Machine-learning estimates.

When LaPd₄CuZn₂ (R3̄m) is calculated with ML-r²SCAN, the interband ε2 (3 eV) is 10.3.
We ran ML-r²SCAN on YMnPd (Imma) and found that its interband ε2 (3 eV) is 10.8.
We ran ML-r²SCAN on Nb17Cu2B4 (P3m1) and found that its interband ε2 (3 eV) is 19.0.
We ran ML-r²SCAN on Sb₂Ir₅Si₄ (Fmmm) and found that its interband ε2 (3 eV) is 13.6.
When ScKBi₂ (P4/mmm) is calculated with ML-r²SCAN+rVV10, the interband ε2 (3 eV) is 10.2.
When LaPd₂Al₃ (C2/m) is calculated with ML-r²SCAN, the interband ε2 (3 eV) is 9.3.
We ran ML-r²SCAN on LaV4Bi (F-43m) and found that its interband ε2 (3 eV) is 18.3.
We ran ML-r²SCAN on Tc₃Co (Pmm2) and found that its interband ε2 (3 eV) is 33.1.